## Au₂HfZn (P6₃/mmc)
ML-r²SCAN results
average interband contribution to Im(ε) in the 800–2500 nm range: 23.9

## PSb₃Y₄ (Cmmm)
ML-r2SCAN+rVV10 results
average interband contribution to Im(ε) in the 800–2500 nm range: 9.1

## Ti6Mn3Pt4Rh3Au2 (P4/mmm)
ML-r²SCAN results
average interband contribution to Im(ε) in the 800–2500 nm range: 39.6

## AsCu₈Mn₃RuSb₃ (P4/mmm)
ML-r²SCAN results
average interband contribution to Im(ε) in the 800–2500 nm range: 29.1

## C₂CoPa (P4/nmm)
ML-r²SCAN results
average interband contribution to Im(ε) in the 800–2500 nm range: 32.1

## B₂₄NbSeTl₇V₇ (Pmn2₁)
ML-r²SCAN results
average interband contribution to Im(ε) in the 800–2500 nm range: 31.2

## FeLaZr (Pnma)
ML-r²SCAN results
average interband contribution to Im(ε) in the 800–2500 nm range: 43.0

## Al₅NbTi₆ (Cmmm)
ML-r²SCAN results
average interband contribution to Im(ε) in the 800–2500 nm range: 41.7

## PaScTe (P4/nmm)
ML-r2SCAN+rVV10 results
average interband contribution to Im(ε) in the 800–2500 nm range: 31.9

## Bi₂Ca₄SSe (P2/m)
ML-r2SCAN+rVV10 results
average interband contribution to Im(ε) in the 800–2500 nm range: 3.6

## Cr₂Cu (P3̄m1)
ML-r²SCAN results
average interband contribution to Im(ε) in the 800–2500 nm range: 33.2

## NiRhZn (P3̄m1)
ML-r²SCAN results
average interband contribution to Im(ε) in the 800–2500 nm range: 46.3